Machine-learning estimates, not calculations

Crystal  Theory  Remark  Work of separation [J/m²]
Pd4S (001)/BaTiF6 (10-10) junction  ML-predicted r²SCAN+rVV10  this method failed a lab check: work of separation  0.46
Fd-3m ZrW2(110) on Cmcm ScGe2(010)  ML-predicted r²SCAN+rVV10  -  4.23
V (110)/RuB2 (110) interface  ML-predicted r²SCAN+rVV10  this method has passed no lab check, and failed one on pairs that react  5.43
ThTe (110)/KNdS2 (10-11) junction  ML-predicted r²SCAN+rVV10  this method failed a lab check: work of separation  0.74
P63/mmc Hf(0001) on Fm-3m Co2FeAl(110)  ML-predicted r²SCAN+rVV10  -  4.4
I41md TaAs(103) on P4/nmm PaAs2(001)  ML-predicted r²SCAN+rVV10  -  1.1
V3Sb (100)/CdCl2 (0001) junction  ML-predicted r²SCAN+rVV10  this method failed a lab check: work of separation  0.58
Fd-3m LaRh2(100) on Fm-3m CoSi2(110)  ML-predicted r²SCAN+rVV10  -  3.77
R-3m Sb(01-15) on R-3m Bi(01-12)  ML-predicted r²SCAN+rVV10  -  0.62
CaHBr (001)/LiCl (100) junction  ML-predicted r²SCAN+rVV10  -  0.19
I-42m Cu2HgGeS4(110) on I-42m Cu2ZnGeS4(110)  ML-predicted r²SCAN+rVV10  -  1.65
FeB (110)/SrCN2 (11-20) junction  ML-predicted r²SCAN+rVV10  this method failed a lab check: work of separation  0.84
NbP (001)/Si2N2O (110) junction  ML-predicted r²SCAN+rVV10  this method failed a lab check: work of separation  2.68
Cu6Sn5 (100)/Hf3Si2 (110) junction  ML-predicted r²SCAN+rVV10  -  3.42
W (110)/zinc blende-structured SiC (110) interface  ML-predicted r²SCAN+rVV10  this method failed its lab check  4.02
InGaSb2 (112) [zincblende (110)]/LiF (100) junction  ML-predicted r²SCAN+rVV10  -  0.18
I-42d SiO2(110) on I-42m Zr3GeO8(001)  ML-predicted r²SCAN+rVV10  -  2.72
CoSn (10-10)/cubic TaN (100) junction  ML-predicted r²SCAN+rVV10  -  2.28
Ti3SiC2 (0001)/LaGa2 (10-11) junction  ML-predicted r²SCAN+rVV10  -  2.91
IrGe4 (10-11)/HfH2 (101) junction  ML-predicted r²SCAN+rVV10  -  1.94
Cu3Au (111)/corundum-structured In2O3 (11−20) interface  ML-predicted r²SCAN+rVV10  this method failed a lab check: a work of adhesion's change between two substrates  1.29
CuAu (101)/MgCO3 (10−14) interface  ML-predicted r²SCAN+rVV10  this method failed a lab check: a work of adhesion's change between two substrates  0.57
TbZn (100)/Rb2Se3 (010) junction  ML-predicted r²SCAN+rVV10  this method failed a lab check: work of separation  2.24
HfN (100)/Sr3P2O8 (0001) junction  ML-predicted r²SCAN+rVV10  this method failed a lab check: work of separation  0.95
K (110)/PtS (112) junction  ML-predicted r²SCAN+rVV10  this method failed a lab check: work of separation  1.46
YPt3 (111)/ScAl3 (111) junction  ML-predicted r²SCAN+rVV10  -  3.92
Nb (110)/SrWO4 (101) junction  ML-predicted r²SCAN+rVV10  this method failed a lab check: work of separation  0.98
PrHg (110)/PbSe (110) junction  ML-predicted r²SCAN+rVV10  this method failed a lab check: work of separation  1.32
YPt3 (111)/FeSe2 (001) junction  ML-predicted r²SCAN+rVV10  this method failed a lab check: work of separation  2.14
MoC (10-10)/triclinic HfZrO4 (110) [baddeleyite (110)] junction  ML-predicted r²SCAN+rVV10  this method failed a lab check: work of separation  1.41
AlGaN2 (100) [wurtzite (11-20)]/LaCuOS (101) junction  ML-predicted r²SCAN+rVV10  -  1.24
Al (111)/CuInS2 (103) junction  ML-predicted r²SCAN+rVV10  this method failed a lab check: work of separation  1.25